According to ML-r2SCAN meta-GGA, the Pt5BaGe2 (100) surface in Immm has a WF of 4.02 eV. According to ML-r2SCAN meta-GGA, the Ga2Pt3Si4 (101) surface in Pmmn has a WF of 4.85 eV. According to ML-r2SCAN meta-GGA, the CoNdSb3 (100) surface in Pbcm has a WF of 4.22 eV. According to ML-r2SCAN meta-GGA, the SnGa2Tc (111) surface in Cmce has a WF of 4.32 eV.